Output of a DFT surrogate for known or invented materials (not simulated directly):

Calculations on interstitial zinc (Zn_{i}) diffusion in Sr2ZnSb2 [Cmcm, No. 63] (ion charge: 2, path: the easiest) with ML-HSE06 on a learned potential's paths yield an activation barrier for hopping of 0.67 eV.
With ML-r2SCAN on a learned potential's paths, we obtain for interstitial niobium (Nb_{i}) diffusion in Nb2In2C [P63/mmc, No. 194] (path: the easiest) an activation barrier for hopping of 1.14 eV.
Calculations on Te migration by the interstitial mechanism in MgHgTe2 [Pmc21] (path: the easiest) with ML-HSE06 on a learned potential's paths yield an activation barrier for hopping of 0.25 eV.
With ML-r2SCAN+rVV10 on a learned potential's paths, we obtain for Al migration by the vacancy mechanism in Al8As7P [F-43m] (charge: 3, path: the easiest) an activation barrier for hopping of 1.92 eV.
With ML-r2SCAN on a learned potential's paths, we obtain for v_{Zn} migration in Mn2AlZn2 [Cmmm, No. 65] (path: the easiest) an activation barrier for hopping of 0.46 eV.
Calculations on Y migration by the interstitial mechanism in Y4Se3S3 [P-3m1] (charge: 3, path: the easiest) with ML-HSE06 on a learned potential's paths yield an activation barrier for hopping of 2.08 eV.
With ML-HSE06 on a learned potential's paths, we obtain for Ni migration by the interstitial mechanism in Ni2GeO4 [Pnma] (charge: 2, path: the easiest) an activation barrier for hopping of 0.85 eV.
With ML-r2SCAN on a learned potential's paths, we obtain for interstitial iridium (Ir_{i}) diffusion in ScIr2 [I41/amd, No. 141] (path: the easiest) an activation barrier for hopping of 0.67 eV.
With ML-r2SCAN on a learned potential's paths, we obtain for v_{Cd} migration in La6Al3Cd3AsSe15 [P63, No. 173] (ion charge: 2, path: the easiest) an activation barrier for hopping of 0.77 eV.
Calculations on interstitial selenium (Se_{i}) diffusion in Cd7HgSe6S2 [P21, No. 4] (path: the easiest) with ML-r2SCAN+rVV10 on a learned potential's paths yield an activation barrier for hopping of 0.38 eV.
Calculations on v_{Ga} migration in Ni3PtGa4 [R3, No. 146] (path: the easiest) with ML-r2SCAN on a learned potential's paths yield an activation barrier for hopping of 0.77 eV.
Calculations on interstitial barium (Ba_{i}) diffusion in Ba6La6NiPd5 [P1, No. 1] (path: the easiest) with ML-r2SCAN+rVV10 on a learned potential's paths yield an activation barrier for hopping of 0.39 eV.
Calculations on interstitial boron (B_{i}) diffusion in InB3P4 [P-43m, No. 215] (ion charge: 3, path: the easiest) with ML-r2SCAN on a learned potential's paths yield an activation barrier for hopping of 1.10 eV.
Calculations on interstitial sulfur (S_{i}) diffusion in CdZnS2 [P-4m2, No. 115] (path: the easiest) with ML-HSE06 on a learned potential's paths yield an activation barrier for hopping of 0.55 eV.
With ML-r2SCAN+U on a learned potential's paths, we obtain for Na migration by the interstitial mechanism in Na14Mg2O9 [P-3] (charge: 1, path: the easiest) an activation barrier for hopping of 0.62 eV.
With ML-r2SCAN on a learned potential's paths, we obtain for interstitial boron (B_{i}) diffusion in PrCo2B2 [I4/mmm, No. 139] (path: the easiest) an activation barrier for hopping of 2.12 eV.
Calculations on v_{Ta} migration in Ti3P-type Ta3Si (path: the easiest) with ML-r2SCAN on a learned potential's paths yield an activation barrier for hopping of 2.28 eV.
With ML-HSE06 on a learned potential's paths, we obtain for v_{As} migration in ZnAlAsS [Cc, No. 9] (ion charge: 1, path: the easiest) an activation barrier for hopping of 1.52 eV.
With ML-r2SCAN on a learned potential's paths, we obtain for v_{Lu} migration in Lu2FeGa8 [P4/mmm, No. 123] (path: the easiest) an activation barrier for hopping of 2.26 eV.
With ML-r2SCAN+rVV10 on a learned potential's paths, we obtain for v_{S} migration in ScS2 [P-3m1, No. 164] (path: the easiest) an activation barrier for hopping of 0.89 eV.
Calculations on v_{Y} migration in YHf2 [I4/mmm, No. 139] (path: the easiest) with ML-r2SCAN on a learned potential's paths yield an activation barrier for hopping of 0.63 eV.
With ML-r2SCAN on a learned potential's paths, we obtain for Va_{Ru} migration in Ru7V3 [P63mc, No. 186] (path: the easiest) an activation barrier for hopping of 1.54 eV.
With ML-r2SCAN on a learned potential's paths, we obtain for v_{Ca} migration in CaNi2P2 [I4/mmm, No. 139] (path: the easiest) an activation barrier for hopping of 3.17 eV.